Predictions of a model fitted to DFT for real and hypothetical materials

formula, space group, system, functional, remark, result
interface of Si with Hg₀.₁₈₇₅Zn₀.₈₁₂₅S₀.₅Se₀.₅ on In₀.₅Al₀.₅P(110), -, -, ML-HSE06 with spin–orbit coupling, this method failed a lab check, conduction band offset of Hg₀.₁₈₇₅Zn₀.₈₁₂₅S₀.₅Se₀.₅ with respect to Si -0.01 eV
interface of SiGe (Ge content 84.375%) with In₀.₃₇₅Al₀.₂₅Ga₀.₃₇₅As₀.₅₆₂₅P₀.₄₃₇₅ on Si₀.₂₁₈₇₅Ge₀.₇₈₁₂₅(001), -, -, ML-HSE06 with spin–orbit coupling, this method failed a lab check, valence band offset of Si₀.₁₅₆₂₅Ge₀.₈₄₃₇₅ with respect to In₀.₃₇₅Al₀.₂₅Ga₀.₃₇₅As₀.₅₆₂₅P₀.₄₃₇₅ 0.65 eV
AgAuB2Se4, P21, "Au on Ag's site, in the growth that favours it most", ML-r²SCAN with HSE06 band edges, further charges may be stable, formation energy ΔE_f with the Fermi level at the center of the bandgap 0.25 eV
HfTiMoCu, P4mm, -, ML-DFT (r2SCAN), -, predicted band-gap energy 0.00 eV
amorphous Hf77Al23 oxide, -, -, ML-DFT (r2SCAN), a learned potential made the glass, total dielectric constant (electronic + ionic) 17.0
PtW17Se36, P-6m2, -, ML-HSE06+D3, -, predicted band-gap energy 0.31 eV
ZnTe (110)/PtGe₂ (110) stack, -, -, ML-r²SCAN+rVV10, this method failed a lab check, work of separation per unit area 0.77 J/m^2
Ca₂AgScF₈, "Cmmm, #65", -, ML-DFT (r2SCAN), -, elastic shear modulus 22.1 GPa
"R-3m CaCN2(01-12) on P4/nmm PrSF(001), fit 2", -, -, ML-r²SCAN+rVV10 with HSE06 band edges, 4f levels left out, valence band offset of CaCN₂ with respect to PrSF 0.11 eV
CdCr2F6, C2, at 300 K, ML-r²SCAN+U, -, κ_L (isotopically pure) 1.62 W/mK
Mo₂O₅(SeO₄), "P1̄, #2", -, ML-DD-r²SCANH with spin-orbit coupling, -, predicted band-gap energy 4.24 eV
LaSeF (0001)/Ba₂NF (101̄4) stack, -, -, ML-r²SCAN+rVV10, this method failed a lab check, work of separation per unit area 1.20 J/m^2
Ta₃CrAg₄Pd₈, "P4/mmm, #123", -, ML-DFT (r2SCAN), -, Drude plasma frequency 3.36 eV
LuNbO₄ (110) covered by Na₂O (111), -, -, ML-r²SCAN+rVV10 with HSE06 band edges, -, valence band offset of Na₂O with respect to LuNbO₄ 0.83 eV
amorphous Si40Ga7Te53, -, -, ML-r²SCAN+D3, a learned potential made the glass, predicted band gap (tail states excluded) 1.34 eV
Bi₂MgSe₄ (001) surface, "C2/m, #12", -, ML-DFT (r2SCAN), -, IP 5.77 eV
Tc3SeN, R3c, "neutral N vacancy, N-rich", ML-DFT (r2SCAN), -, energy of formation 0.93 eV
V₂O₅ (001) covered by MoSe₂ (0001), -, -, ML-r²SCAN+rVV10 with HSE06 band edges, -, valence band offset of MoSe₂ with respect to V₂O₅ 2.35 eV
amorphous SiO2/HfO2 with an oxide layer of 50% Ca and 50% Pr, -, -, ML-DFT (r2SCAN), a learned potential made the glass; this method failed a lab check; the HfO2 is largely crystalline, shift in threshold voltage -0.777 V
glassy La-Ta-Nb-O (cation ratio La:Ta:Nb = 42:39:19), -, -, ML-r²SCAN with HSE06's shift, a learned potential made the glass; this method failed a lab check, predicted Tauc-plot optical bandgap 4.74 eV
Pt₃Sn (111)/monolayer PbI₂ junction, -, -, ML-r²SCAN+rVV10 with HSE06 band edges, this method failed a lab check, Schottky barrier Φ_n 0.56 eV
Am2S3, P-3m1, -, ML-DFT (r2SCAN), -, predicted band-gap energy 0.00 eV
Sr₂Ni₂O₅, "Pbam, #55", -, ML-hybrid DFT (HSE06), -, predicted band-gap energy 0.00 eV
CuIn₃SiN₅, "P3₂21, #154", -, ML-DFT (r2SCAN), -, predicted band-gap energy 0.00 eV
AuLiCdGaSe₄, "I4̄, #82", -, ML-DFT (r2SCAN), without LO-TO splitting, highest Γ-point phonon frequency 299 cm-1
amorphous Se80Zn15In5 oxide, -, -, ML-DFT (r2SCAN), a learned potential made the glass, total dielectric constant (electronic + ionic) 9.5
Al0.25Ga0.75As0.25Sb0.75/AlAs0.125Sb0.875 on GaAs(001), -, -, ML-HSE06 with spin–orbit coupling, this method failed a lab check, valence band offset of Al₀.₂₅Ga₀.₇₅As₀.₂₅Sb₀.₇₅ with respect to AlAs₀.₁₂₅Sb₀.₈₇₅ 0.23 eV
Ga₂SbS₄, "I4/m, #87", -, ML-G0W0 with spin-orbit coupling, -, predicted band-gap energy 2.58 eV
crystalline MoVN2 on amorphous ZrO2, -, -, ML-DFT (r2SCAN), a learned potential made the glass, unrelaxed interfacial separation energy per unit area 2.07 J/m^2
K₂Li₁₄Pb₃O₁₄, "Immm, #71", -, ML-DFT (r2SCAN), -, effective mass (holes) 3.5 mₑ
CuNbO3, R-3c, "neutral O vacancy, O-rich", ML-DFT (r2SCAN), -, energy of formation 4.57 eV
Cu3Ge2Si3P6, I-43m, temperature: 300, ML-DFT (r2SCAN), -, "κ_L (avg., isotopically pure, 300 K, r2SCAN-BTE) 1.18 W/mK"